Estimates, from a fitted model

Columns: ML-estimated heat conductivity [W m⁻¹ K⁻¹]; ML-estimated Debye temperature [kelvins]; ML-estimated highest optical phonon frequency [cm^-1]; ML-estimated atomic volume Ω [Å³ per atom]; ML-estimated formation enthalpy [eV/atom]
CsAlSi$_3$O$_8$: 2.15 464 1200 15.24 -3.2
Cs4Ca3VP9O30: 1.85 367 1243 15.98 -2.7
Ba3Ru2SnS9: 0.82 237 417 23.9 -1.3
Co$_2$Hf$_2$O$_7$: 5.2 478 759 10.29 -2.6
LuNi$_{10}$Ge$_{1.92}$Sn$_{0.08}$: 12.3 381 305 12.22 -0.36
GeC: 536 741 772 11.92 0.12
Co$_2$NiSe$_4$: 2.06 294 281 16.38 -0.37
GeBiSe3: 0.91 185 308 27.0 -0.34
MgSiN$_2$Yb$_{0.008}$Tm$_{0.012}$O$_{0.03}$: 17.3 861 1001 10.78 -1.4
NaPb2BrCl6: 0.440 139 287 27.9 -1.2
CaEuP2: 2.61 298 335 24.9 -1.3
KCdPdF$_7$: 1.43 253 609 14.95 -2.1
Ag$_2$ZrTeO$_6$: 2.17 406 767 12.46 -1.7
Rb$_2$GdAs$_8$H$_{29}$: 1.70 209 2373 14.31 -0.09
La$_3$Fe$_2$P$_5$: 2.77 335 353 20.5 -1.2
Zn0.98Mg0.02Te: 8.5 224 219 28.2 -0.61
V$_3$FeO$_9$: 2.73 411 968 13.87 -2.2
Tm3Ga5O12: 7.0 525 768 11.40 -2.9
Si$_3$CrO$_9$: 5.1 440 1247 14.34 -2.6
AgGd(WS4)2: 1.83 218 461 21.5 -0.9
K3PrSb2: 0.97 178 172 37.7 -0.76
Pt$_{0.6}$Pd$_{0.4}$Se$_2$: 4.37 206 236 20.4 -0.34
Zr$_{0.8}$Ti$_{0.2}$CoSb: 11.6 394 270 18.27 -0.76
Sc$_{0.8}$Yb$_{0.2}$BO$_3$: 8.0 612 1331 10.54 -3.4
Mn$_2$Nd$_3$O$_{15}$Sb$_7$Se$_6$: 1.52 260 599 18.05 -1.8
VSiSe$_3$: 2.92 248 546 21.7 -0.75
TlAg4Br2Cl3: 0.197 126 180 25.0 -0.65
ErSb7Te12: 0.88 174 167 32.0 -0.28
GaMgTe$_3$: 1.35 188 274 31.0 -0.65
Rb$_{1.54}$Cu$_{1.1}$Ti$_{6.9}$O$_{16}$: 2.23 498 927 12.47 -3.0
Na$_{0.05}$Ag$_{0.95}$SbF$_6$: 1.05 197 623 14.94 -2.1
RbAlSe$_2$: 1.19 162 411 30.7 -1.4